Neural-network predictions for real and hypothetical materials (not first-principles results)

When orthorhombic Ni2Cd2HfYbTb (Cmmm) is calculated with ML-r2SCAN, the Young modulus is 91 GPa.
When Sc3In2Ga4As9 (I-4m2) is calculated with ML-r2SCAN+rVV10, the Young modulus is 73 GPa.
When orthorhombic Au5W (Cmmm) is calculated with ML-r2SCAN, the Young modulus is 82 GPa.
When Co2Fe9C (R3m) is calculated with ML-r2SCAN, the Young modulus is 217 GPa.
We ran ML-r2SCAN on ZrSn (Cmcm) and found that its Young modulus is 103 GPa.
When rhombohedral Ga4BeTa3Si4 (R3) is calculated with ML-r2SCAN, the Young modulus is 240 GPa.
We ran ML-r2SCAN+rVV10 on orthorhombic MgZn2Te2S (Imm2) and found that its Young modulus is 58 GPa.
We ran ML-r2SCAN on tetragonal Mn2Pt5W (I4/mmm) and found that its Young modulus is 254 GPa.
When triclinic Hf8RaCa3O8N8 (P1) is calculated with ML-r2SCAN, the Young modulus is 189 GPa.
When orthorhombic BiNi (Pmmn) is calculated with ML-r2SCAN, the Young modulus is 58 GPa.
When monoclinic In5Ag13 (Pm) is calculated with ML-r2SCAN+rVV10, the Young modulus is 71 GPa.
We ran ML-r2SCAN on rhombohedral Nb3PbLi9K3O16 (R3m) and found that its Young modulus is 114 GPa.
We ran ML-r2SCAN+rVV10 on Sn4BiP2 (R-3m) and found that its Young modulus is 80 GPa.
We ran ML-r2SCAN on monoclinic Li7NaOCl7H (C2/m) and found that its Young modulus is 30.3 GPa.
We ran ML-r2SCAN on rhombohedral Pt2PdIr6Ni3Lu6 (R-3m) and found that its Young modulus is 201 GPa.
When K2Ag2SnSe7 (P4/mbm) is calculated with ML-r2SCAN+rVV10, the Young modulus is 32.2 GPa.
We ran ML-r2SCAN on Rb3Pu3BrCl2O9 (C2/c) and found that its Young modulus is 42.8 GPa.
When orthorhombic NSc4Ge4 (Pnma) is calculated with ML-r2SCAN, the Young modulus is 152 GPa.
We ran ML-r2SCAN+U on monoclinic MnTe2O6 (P2_1/c) and found that its Young modulus is 68 GPa.
When hexagonal Ag5Cu23In7La4 (P-6) is calculated with ML-r2SCAN+rVV10, the Young modulus is 102 GPa.
We ran ML-r2SCAN on trigonal Ga3Sc3Ba2SeO10 (P-3) and found that its Young modulus is 113 GPa.
We ran ML-r2SCAN on orthorhombic Ru3As2P (Pnma) and found that its Young modulus is 242 GPa.
When orthorhombic AuPtSr2 (Amm2) is calculated with ML-r2SCAN, the Young modulus is 61 GPa.
We ran ML-r2SCAN+U on monoclinic V2IrFeO8 (C2/m) and found that its Young modulus is 128 GPa.
We ran ML-PBEsol on monoclinic ordered Hf0.5Zr1.5ON (P2/m) and found that its Young modulus is 321 GPa.
When tetragonal Co4Ni2SiSb (P4/mmm) is calculated with ML-r2SCAN, the Young modulus is 213 GPa.
When trigonal Al2B (P-3m1) is calculated with ML-r2SCAN, the Young modulus is 180 GPa.
When cubic AlCu2Mg (Fm-3m) is calculated with ML-r2SCAN, the Young modulus is 144 GPa.
When monoclinic CaCr3O13N3 (P2_1/m) is calculated with ML-r2SCAN+U, the Young modulus is 68 GPa.
We ran ML-r2SCAN on AgCd36Ga18P17 (P-3m1) and found that its Young modulus is 64 GPa.
We ran ML-r2SCAN on trigonal PbMo8HfSi2C6 (P3m1) and found that its Young modulus is 234 GPa.
We ran ML-r2SCAN on monoclinic ordered CoAs0.25P0.75 (Pm) and found that its Young modulus is 271 GPa.